A fitted model's guesses for possibly hypothetical materials

formula  space group  case  theory  remark  result
amorphous La79Al21 oxide  -  -  ML-r2SCAN+rVV10  a learned potential made the glass  mass density (ρ) 5.8 g/cm3
cubic BN(110)/pyrochlore Gd2Ti2O7(100) interface  -  -  ML-r2SCAN+rVV10 with HSE06 band edges  4f levels left out  valence band offset of BN with respect to Gd2Ti2O7 1.6 eV
VAsOsFe  P3m1  -  ML-r2SCAN  -  estimated E_g 0.0 eV
intermetallic La3NbPt12  P4/mmm  -  ML-r2SCAN  -  E_form -0.9 eV atom⁻¹
Al2SiSe  I-42d  selenium self-interstitial (Se_i), Δμ at the growth limit of lowest defect ΔH_f  ML-r2SCAN with HSE06 band edges  further charges may be stable  formation energy ΔE_f with the Fermi level at the center of the bandgap 2.9 eV
strontium aluminum carbide SrAl2C2  P-3m1  Al_Sr–Sr_Al double antisite, charge: 0  ML-r2SCAN  -  close anti-site pair energy 5.3 eV
thallium lead thorium sulfide Tl2PbThS4  P2/m  -  ML-r2SCAN+rVV10  -  CBM effective mass 0.5 m_0
titanium silicide Ti3Si  I-4  -  ML-r2SCAN  -  bulk modulus B_0 132 GPa
intermetallic ZrRh2Au9  R-3m  -  ML-r2SCAN  -  estimated E_g 0.0 eV
Pb3(PO4)2  C2/c  (110) surface, from the bulk band edges  ML-HSE06  -  E_vac − E_VBM 6.6 eV
intermetallic DyHoHg  P2_1/m  -  ML-r2SCAN  -  modulus of rigidity 29 GPa
CaTh2Be3BCN5  Fmmm  -  ML-r2SCAN+rVV10, quasi-harmonic to first order  -  α_V/3 at room temperature (r2SCAN) 8 10⁻⁶/K
fcc Pb(100) contact on tetragonal AlInAs2(001) [zincblende (100)]  -  -  ML-r2SCAN+rVV10 with HSE06 band edges  this method failed a lab check  φ_Bn 0.7 eV
Ir(111)–wurtzite-type ZnO(10−10) interface  -  -  ML-r2SCAN+rVV10  this method failed a lab check  interface separation energy 1.7 J/m2
a-(P2O5)0.439(ZnO)0.561  -  -  ML-r2SCAN  a learned potential made the glass  static dielectric constant 6.5
BaAgSbSe3  P2_1/m  -  ML-r2SCAN+rVV10  -  modulus of rigidity 21 GPa